GaTaO4 (space group Pbcn) by ML-DFT (r2SCAN) -> hole eff. mass 2.48 m_0
PdBi₂/1L-ZrNCl contact by ML-r2SCAN+rVV10 with HSE06 band edges (remark: this method failed a lab check) -> φBn 0.14 eV
wurtz-stannite Cu₂HgSiS₄, Si-site B, in the growth that favours it most by ML-r2SCAN with HSE06 band edges (remark: further charges may be stable) -> formation energy ΔEf with the Fermi level at the center of the bandgap 0.63 eV
melt-quenched amorphous Ga₂₆.₈Mg₁₂.₃Sc₃.₄O₅₇.₅ by ML-r2SCAN+rVV10 (remark: a learned potential made the glass) -> density ρ 4.54 g/cm³
tetragonal La₄InB₃Pt₄N₆O₂ (space group No. 99) by ML-DFT (r2SCAN) -> room-temperature resistivity 28.9 μΩ·cm
monoclinic KGaSe₂ (space group No. 15) by ML-DFT (r2SCAN) -> total (electronic + ionic) dielectric constant 8.6
InGaP (50% In)–AlAs heterointerface, (001) orientation, at the in-plane lattice constant of InP by ML-HSE06 + SOC (remark: this method failed a lab check) -> valence band lineup (first layer measured from the second layer) 0.12 eV
melt-quenched amorphous Al₂₃.₅Si₇.₄Hf₆.₃O₆₂.₈ by ML-DFT (r2SCAN) (remark: a learned potential made the glass) -> dielectric constant κ (static) 9.0
triclinic ZnRh₂O₄ (space group No. 2) by ML-DFT (r2SCAN) (remark: without LO-TO splitting) -> ω_max(Γ) 636 cm^-1
TiB₂ on top of 4H-SiC (0001) by ML-r2SCAN with HSE06 band edges (remark: this method failed a lab check) -> φBn 0.88 eV
cubic BaS (100)/cubic KTaO₃ (110) by ML-r2SCAN+rVV10 (remark: this method failed a lab check) -> work of separation 0.50 J/m²
rhombohedral CsNiAs₃O₉ (space group No. 146) by ML-r2SCAN+U -> hole eff. mass 14.9 m_0
amorphous Zn54Al29Sn11Ga6 oxide by ML-r2SCAN+rVV10 (remark: a learned potential made the glass) -> density ρ 4.95 g/cm³
cubic ScF₃ (110)/monoclinic TaON (100) by ML-r2SCAN+rVV10 (remark: this method failed a lab check) -> work of separation 1.73 J/m²
amorphous Hf50Si19La18Sr13 oxide by ML-r2SCAN+rVV10 (remark: a learned potential made the glass) -> density ρ 6.83 g/cm³
monoclinic NaZnPO₄ (space group No. 14), P interstitial by ML-hybrid DFT (HSE06) (remark: further charges may be stable) -> (1+/0) CTL above the VBM 4.17 eV
NbN (100)/1L-MoSSe (S side down) contact by ML-r2SCAN+rVV10 -> rigid work of separation 1.33 J/m²
rhombohedral CaPtGeO₅ (space group No. 166), (01-15) facet, from the bulk band edges by ML-hybrid DFT (HSE06) -> VBM depth below vacuum 7.09 eV
fcc Pt, iridium dissolved at low concentration by ML-DFT (r2SCAN) -> enthalpy of solution from the pure element 0.07 eV
SrSc2O4 (space group Fd-3m), Pt on O's site by ML-r2SCAN with HSE06 band edges (remark: further charges may be stable) -> acceptor ionization energy (0/1−) 3.29 eV
orthorhombic In₃HfS₂ (space group No. 71) by ML-PBEsol + SOC -> room-temperature resistivity 44.1 μΩ·cm
Rb3RaNp2O9 (space group P-3m1) by ML-DFT (r2SCAN) -> predicted energy gap 0.13 eV
AlBi2O4Br (space group P4/mmm) by ML-DFT (r2SCAN) (remark: without LO-TO splitting) -> ω_max(Γ) 659 cm^-1
trigonal BaMg₂As₂ (10-11) covered by hexagonal V₂AlC (0001), fit 2 by ML-r2SCAN+rVV10 with HSE06 band edges (remark: this method failed a lab check) -> φBn 0.04 eV
Al₂O₃ with a Rh₃Mo metal gate, with 7 O/nm² at the interface by ML-DFT (r2SCAN) (remark: a learned potential made the glass) -> unrelaxed work of adhesion 1.88 J/m²
MgAl2GeSb4 (space group I-42m), (101) surface by ML-r2SCAN+rVV10 -> VBM depth below vacuum 4.85 eV
rhombohedral Na₂SrGeS₄ (space group No. 161), Ge vacancy, in the growth that favours it most by ML-r2SCAN+rVV10 with HSE06 band edges (remark: further charges may be stable) -> formation energy ΔEf with the Fermi level at the center of the bandgap 1.93 eV
PrRu3Be2 (space group C2/m) by ML-DFT (r2SCAN) (remark: 4f levels left out) -> predicted energy gap 0.00 eV
β-Al₁.₅In₀.₂₅Ga₀.₂₅O₃–β-Al₀.₅In₀.₅GaO₃ heterointerface, (010) orientation, at the in-plane lattice constant of β-Al₀.₅Ga₁.₅O₃ by an ML model of a dielectric-dependent hybrid + SOC (remark: this method failed a lab check) -> valence band lineup (first layer measured from the second layer) -0.44 eV
NiSi₂ (110)/1L-BiOI contact by ML-r2SCAN+rVV10 -> rigid work of separation 0.29 J/m²
hexagonal BaGa(BO₃)F₂ (space group No. 176), Ba-site Rb by ML-hybrid DFT (HSE06) (remark: further charges may be stable) -> acceptor ionization energy (0/1−) 0.66 eV
melt-quenched amorphous Si₁₆.₁Al₁₅.₁Ti₄.₇O₆₄.₂ by an ML model of a learned potential -> density ρ 2.56 g/cm³